crystal & symmetry & theory & wavelength of the dip in R(λ) [nm] \\
\hline
Ba3CaCu & Pm-3m, cubic & ML-DFT (r2SCAN) & 440 \\
MnTc3 & Pm-3m & ML-DFT (r2SCAN) & 425 \\
Ca6ZnAl & I4/mmm, tetragonal & ML-DFT (r2SCAN) & 423 \\
Tb5As4S & I4/m, tetragonal & ML-DFT (r2SCAN) & 481 \\